Values estimated by a neural network (not first-principles results)

ML-r2SCAN with HSE06 band edges run on InNbO4 in C2/m, interstitial H (remark: further charges may be stable) finished: E(+1/0) - E_VBM = 4.03 eV